Output of a DFT surrogate for known or invented materials

ML-r2SCAN run on Sc12Si9Ni4Ge3(001) surface (C2/m, #12) finished: E_ads(O) from r2SCAN = -1.84 eV
ML-RPBE run on Pd2MnIr(111) surface (Fm-3m, #225) finished: E_ads(H) from RPBE = -0.43 eV
ML-RPBE run on MgCdZnS3(010) surface (Cc, #9) finished: E_ads(H) from RPBE = 1.54 eV
ML-RPBE run on PuRu2Si2(001) surface (I4/mmm, #139) finished: E_ads(N) from RPBE = -0.66 eV